# Output of a DFT surrogate (not calculations)

[ML-r2SCAN meta-GGA] rhombohedral HfRu2Fe9 [R-3m]: bulk modulus B = 179 GPa